Machine-learning estimates for known or invented materials (not calculations).

Ac5S4 (R-3m) was studied in ML-DFT (r2SCAN), where its imaginary part of the interband dielectric function at 2 eV equals 3.48.
Within ML-DFT (r2SCAN), AlRh<sub>2</sub>Cu intermetallic (P4/mmm, no. 123) is found to have an imaginary part of the interband dielectric function at 2 eV of 17.7.
Within ML-DFT (r2SCAN), orthorhombic BCa2Rh6Zn (Imma, #74) is found to have an imaginary part of the interband dielectric function at 2 eV of 18.3.
LaIr<sub>2</sub>P<sub>2</sub> (lanthanum iridium phosphide) (I4/mmm, no. 139) was studied in ML-DFT (r2SCAN), where its imaginary part of the interband dielectric function at 2 eV equals 14.0.